The following values are all machine-learning estimates of the named functional's results, rather than calculations or measurements. Some random noise has been added.

The bulk-to-interface transfer energy (dopant energy at the best interface site minus that in the semiconductor) obtained with ML-r2SCAN for a single Te atom replacing Ge at the buried interface of CaGe-covered Ge(001) (remark: an idealized interface) is -2.8 eV.
For the Mn interstitial at the junction of HfGe2 (C49) and Si(001) (remark: an idealized interface), ML-r2SCAN gives the interfacial segregation energy as -2.0 eV.
Result for the Co/Si(001) interface with the Mg-on-Si substitution (remark: an idealized interface), ML-r2SCAN level, segregation energy per atom (most stable interface position minus a position inside the semiconductor): -3.37 eV.
Property: segregation energy per atom (most stable interface position minus a position inside the semiconductor); system: an interface between ZrSi (FeB type) and Ge(001) containing an extra Zn atom between lattice sites (remark: an idealized interface); ML-r2SCAN value: -2.4 eV.
With ML-r2SCAN, the segregation energy for the Pt interstitial located at the Si(110)/WN (WC type) boundary (remark: an idealized interface) is -1.01 eV.
The ML-HSE06 result for the neutral-pair binding energy (positive when the pair is more stable than its separate neutral parts) of W on the Ge sublattice and one Sb atom in place of a host O atom on neighbouring sites in rutile GeO2 is -0.4 eV.
When the Fe interstitial as a nearest neighbour of the Li-on-Mg substitution in MgO (Fm-3m) is treated with ML-HSE06, the neutral-state binding energy is 6.7 eV.
ML-HSE06 | one W atom in an interstitial position bound to a complex of one vacancy and one Ge on adjoining lattice sites in Si | trapping energy (energy released when the neutral cluster binds one more neutral interstitial) | 2.99 eV
ML-HSE06 | Ag on the Si sublattice directly beside interstitial Pt in SiGe, ordered as zinc blende (the real alloy is random) (remark: all defects neutral) | defect-pair binding energy | about 1.7 eV
System: a single Nb interstitial with one N atom in place of a host O atom as its nearest neighbour in cuprite Cu2O; functional: ML-HSE06; neutral-state binding energy: 1.98 eV.
Q: What is the ML-HSE06 binding energy (drop in energy from two distant neutral defects to one neutral pair) for Y on the Al sublattice with the Zn_i defect as its nearest neighbour in θ-Al2O3? A: 0.1 eV.
For the work of separation for In(101) deposited over 6.7 atoms of B per square nanometre on baddeleyite-type ZrO2(111) (remark: this method failed a lab check: a work of adhesion's change between two substrates), the ML-r2SCAN+rVV10 value is about 0.8 J/m2.
What does ML-r2SCAN give for the bulk-to-interface transfer energy (dopant energy at the best interface site minus that in the semiconductor) of the Zr interstitial placed at the Hf2Cu-on-Si(110) interface (remark: an idealized interface)? about -2.18 eV.
Next is the Te-on-Si substitution sitting between the amorphous Y2O3 film and the Si(001) surface (remark: an idealized interface; a learned potential made the glass), where ML-r2SCAN puts the segregation energy per dopant atom at -0.4 eV.
For a system consisting of an interface between NbNi3 and Si(001) containing one Sc atom in an interstitial position (remark: an idealized interface), the ML-r2SCAN segregation energy per atom (most stable interface position minus a position inside the semiconductor) is -2.66 eV.
